These notes report only estimates from a machine-learned model of what the named methods would give, not calculations or measurements. Some random noise has been added.

Going by surrogate r2SCAN, the interfacial work of separation for the interface between Sn(100) and Si3N4(0001) (β-silicon nitride structure) containing 12.0 F atoms per square nanometre (remark: not checked against measurements) should be 1.0 J/m².
For the segregation energy (best interface site versus semiconductor bulk, negative values favour pile-up) for Te substituting for Si at the HfIr3 (relaxed from COD 1522740)/SiGe(110) interface (remark: an idealized interface), the surrogate r2SCAN value is -2.1 eV.
The table lists the surrogate HSE06 pair binding strength (energy by which the neutral pair lies below its separate neutral constituents) for substitutional S on the O site as a nearest neighbour of a single Zr atom replacing Al in Al2O3 (R-3c) as 0.35 eV.
What does surrogate HSE06 give for the incremental interstitial binding energy of the defect in Ge (Fd-3m) made by adding Zn at an interstitial site to a vacancy decorated with two Ga on adjacent substitutional sites (remark: all defects neutral)? 3.5 eV.
In the surrogate r2SCAN description of an interstitial Ni atom at the plane of contact between NiGe and Si(110) (remark: an idealized interface), the segregation energy is about -1.7 eV.
The surrogate HSE06 prediction for the neutral-state binding energy of the nearest-neighbour configuration of one vanadium atom in an interstitial position and interstitial Mn in Ge (Fd-3m) is 2.54 eV.
When a complex of one vacancy and one C and two N on adjoining lattice sites in germanium (remark: all defects neutral) is treated with surrogate HSE06, the total cluster binding energy is about 3.4 eV.
Density functional theory with surrogate r2SCAN puts the segregation energy (negative when the best interface site is more stable than a site inside the semiconductor) for an interface between Ni3Ge and SiGe(001) containing a substitutional P atom (remark: an idealized interface) at -1.2 eV.
What does surrogate r2SCAN give for the dopant segregation energy (best interface site relative to the semiconductor interior, negative if the interface is preferred) of interstitial Ti at an interface site in the Hf3Si2 (U3Si2 type)/Si(111) stack (remark: an idealized interface)? about -1.9 eV.
